- Sc2InSn2Ir (#160): ML-DFT (r2SCAN) unscreened plasma frequency 2.5 eV
- MgB (#69): ML-DFT (r2SCAN) unscreened plasma frequency 6.1 eV
- Zr2SbS (#160): ML-DFT (r2SCAN) unscreened plasma frequency 4.0 eV
- Sr3V2B10Ru5Rh3 (#6): ML-DFT (r2SCAN) unscreened plasma frequency 2.3 eV
- Sr2ScIn2 (#164): ML-DFT (r2SCAN) unscreened plasma frequency 2.4 eV
- AuCo4Al5 (#123): ML-DFT (r2SCAN) unscreened plasma frequency 4.0 eV
- NiAg2Mn6 (#71): ML-DFT (r2SCAN) unscreened plasma frequency 3.3 eV
- RhIn4 (I4/mmm): ML-DFT (r2SCAN) unscreened plasma frequency 6.0 eV